Estimated by a model fitted to DFT

surrogate HSE run on monoclinic hafnium dioxide (P21/c), cadmium–yttrium defect pair (Cd_Hf–Y_Hf) finished: pairing energy (positive = bound) for (Cd_Hf–Y_Hf) (q = -1) from Cd_Hf (q = 0) + Y_Hf (q = -1) = 0.51 eV